README: all listed values are machine-learned estimates of what the stated method would give and should not be cited as calculations or measurements. Some random noise has been added.

The table lists the ML-predicted r2SCAN bulk-to-interface segregation energy for one N atom in place of a host Si atom sitting between the AuSn film and the Si(110) surface (remark: an idealized interface) as -2.42 eV.
ML-predicted r2SCAN | Pd at an interstitial site located at the SiGe(110)/NbSi2 boundary (remark: an idealized interface) | best-site segregation energy (interface minus semiconductor interior) | -1.65 eV
Checked the ML-predicted r2SCAN interface segregation energy (referenced to the dopant inside the semiconductor, negative if the best interface site attracts it) for an interface between CuTe and Si(001) containing Ga on a host lattice site (remark: an idealized interface) and got about -1.36 eV.
Note that the ML-predicted r2SCAN interface segregation energy for the As_Si substitutional defect at the boundary between Si(111) and a film of Ni3Sn4 (remark: an idealized interface) is -0.78 eV.
Using ML-predicted r2SCAN, we find that the interfacial dopant segregation energy for the NiGe/Si(111) interface with N occupying one Si site (remark: an idealized interface) is -1.9 eV.
ML-predicted r2SCAN | one Pt atom in an interstitial position located at the Si(001)/PdSn3 boundary (remark: an idealized interface) | minimum segregation energy (interface minus semiconductor interior, at the most favourable site) | about -3.2 eV
For reference, the ML-predicted r2SCAN segregation energy (negative when the best interface site is more stable than a site inside the semiconductor) for one As atom in place of a host Si atom at the interface of SiGe(001) with an overlayer of Be (remark: an idealized interface) is -0.8 eV.
The ML-predicted r2SCAN value of the minimum segregation energy (interface minus semiconductor interior, at the most favourable site) for the Sb-on-Si substitution at the Lu/Si(110) interface (remark: an idealized interface) is about -1.4 eV.
We consider Sb on a host lattice site at the interface between Zr2Rh and Ge(111) (remark: an idealized interface), for which the ML-predicted r2SCAN bulk-to-interface segregation energy is -1.5 eV.
When the C_i defect at the interface of TaB2 (AlB2 type) on SiGe(110) (remark: an idealized interface) is treated with ML-predicted r2SCAN, the bulk-to-interface segregation energy is -2.6 eV.
Estimated bulk-to-interface transfer energy (dopant energy at the best interface site minus that in the semiconductor) for the C interstitial at an interface site in the Pt2Si/SiGe(110) stack (remark: an idealized interface) (ML-predicted r2SCAN): -0.16 eV.
